Estimates, from a fitted model

Columns: ML-estimated lattice constant a [ångströms]; ML-estimated bulk modulus [GPa]; ML-estimated thermal conductivity [W/(m K)]; ML-estimated shear modulus G [GPa]
Sr3Ni2Cl2O4 (I4/mmm) = 3.814 72 2.66 39
Eu2SrZr2S6O (P-421m) = 8.01 70 1.22 36
GaSi6O (R32) = 7.63 89 8.3 54
Ta0.53Mo0.47B2 (P6/mmm) = 3.049 309 54 200
NbOSi4 (F-43m) = 5.618 160 11.0 100
MnSr2I2Se2 (I4/mmm) = 5.462 29.4 0.95 15
PrB2P2 (P4/mbm) = 5.148 108 20.7 76
TlGa0.95Al0.05Te2.04 (I4/mcm) = 8.69 22.7 0.55 14
ErAl5.14Fe6.86 (I4/mmm) = 6.159 141 10.2 78
CuEuNdSrO5 (P4mm) = 3.929 116 3.39 62
FeHo4As12 (Im-3m) = 9.85 89 3.53 50
LiGaF4 (I41/a) = 5.007 56 4.20 30
ErAgS2 (R-3m) = 4.144 65 1.24 24
SrAg1.73Ge2.27 (I4/mmm) = 4.558 65 25.7 33
Cs2SbAg (F-43m) = 8.44 14.5 0.61 6.3
Ir2Ca3O9 (R-3c) = 7.01 110 4.09 50